Similarly, the ML-estimated lattice constant a of Mn0.66LaFe0.34O3 (R-3c) is 5.42 ångströms.